Crystal & Symmetry & Theory & Drude plasma energy (maximum over directions) [eV] \\
\hline
tetragonal B4 La2 Mg1 Pd3 & P-4m2, tetragonal & ML-r2SCAN meta-GGA & 4.34 \\
rhombohedral Co3 Lu2 Pd1 & R-3m, rhombohedral & ML-r2SCAN meta-GGA & 3.56 \\
monoclinic B6 C4 Ru10 Y5 & Pc, monoclinic & ML-r2SCAN meta-GGA & 2.59 \\
rhombohedral La1 Se1 Te1 Y1 & R3m, rhombohedral & ML-r2SCAN+rVV10 & 1.82 \\
tetragonal As1 N1 Sc2 Y2 & I4mm, tetragonal & ML-r2SCAN meta-GGA & 3.00 \\
monoclinic Ag2 La2 P1 Pd4 & P21/c, monoclinic & ML-r2SCAN meta-GGA & 2.93 \\
BaPt2Cu & R3m & ML-r2SCAN meta-GGA & 5.46 \\
monoclinic La8 Pd2 Ru1 & C2/m, monoclinic & ML-r2SCAN meta-GGA & 2.39 \\
orthorhombic Ba3 Pa4 Te12 U2 & Cmcm, orthorhombic & ML-r2SCAN meta-GGA & 1.12 \\
rhombohedral Cd3 Mg3 Rh2 & R3m, rhombohedral & ML-r2SCAN meta-GGA & 5.38 \\
monoclinic Al1 Fe1 In1 Mn7 Sc6 & C2, monoclinic & ML-r2SCAN meta-GGA & 1.56 \\
triclinic Ba1 Nb1 O6 Ru1 Sr1 & P1, triclinic & ML-r2SCAN meta-GGA & 1.82 \\
hexagonal Sb5 Ti1 Y3 & P63/mcm, hexagonal & ML-r2SCAN+rVV10 & 4.57 \\
monoclinic Ag2 Ba8 Ir1 Pt1 & P2/m, monoclinic & ML-r2SCAN meta-GGA & 2.02 \\
Sc4FeGaIn2 & R-3m & ML-r2SCAN meta-GGA & 3.12 \\
Hf4CdPIr2 & P-6m2 & ML-r2SCAN meta-GGA & 3.69 \\